Machine-learning estimates, not calculations

compound, theory, remark, ideal work of separation [J m-2]
SrTl (110) (Pm-3m) covered by YGe3 (010) (Cmcm), ML-estimated r²SCAN+rVV10, -, 1.68
AgScSe2 (10-14) (P-3m1) covered by BaMoO4 (112) (I41/a), ML-estimated r²SCAN+rVV10, -, 0.53
Co2MnSn (111) (Fm-3m) covered by Hf3Al3C5 (0001) (P63/mmc), ML-estimated r²SCAN+rVV10, -, 3.97
Co (111) (Fm-3m) covered by LaS (100) (Fm-3m), ML-estimated r²SCAN+rVV10, -, 1.89
Mo(110) on ZnAl2O4(001) (spinel structure), ML-estimated r²SCAN+rVV10, this method failed a lab check: a work of adhesion's change between two substrates, 1.72
LiPb (10-11) (R-3m) covered by NbGe2 (0001) (P6222), ML-estimated r²SCAN+rVV10, -, 1.55
Ca2GeO4 (100) (Pnma) covered by Th (110) (Fm-3m), ML-estimated r²SCAN+rVV10, this method failed a lab check: work of separation, 1.42
BaTiO3 (11-20) (R3m) covered by Cd (10-10) (P63/mmc), ML-estimated r²SCAN+rVV10, this method failed a lab check: work of separation, 0.71
Na (100) (Im-3m) covered by CuTe (001) (Pmmn), ML-estimated r²SCAN+rVV10, -, 1
TiSi2 (111) (Fddd) covered by Al (110) (Fm-3m), ML-estimated r²SCAN+rVV10, -, 2.03
Pm-3m PrHg(111) on P-3m1 CaMg2N2(0001), ML-estimated r²SCAN+rVV10, this method failed a lab check: work of separation, 1.26
GaSb (110) (F-43m) covered by Ti6O (0001) (P-31c), ML-estimated r²SCAN+rVV10, this method failed a lab check: work of separation, 2.48